Surrogate-model predictions

Within ML-predicted HSE06 hybrid DFT, a defect pair of Al at the Si position and In at the Si position in 4H-SiC is found to have an Eb (positive = bound) for Al_Si⁰ + In_Si⁰ ⇌ (Al_Si–In_Si)⁰ of 0.32 eV.